Rough figures, taken from calculations and perturbed at random

zinc-blende CdTe, Cl_Te substitution paired with a vacancy on the Te site by approximate HSE06 (remark: the host may rearrange around Cl_Te–v_Te(+1)) → binding energy for all-neutral constituents -0.3 eV